Machine-learning estimates for materials that may not exist:

ML-DFT (r2SCAN) run on WP₂ contact to c-BN(110) finished: interfacial energy per unit area (γ_int) = 4.1 J/m2
ML-DFT (r2SCAN) run on TiSe contact to In₂AsP(110) finished: interfacial energy per unit area (γ_int) = 0.7 J/m2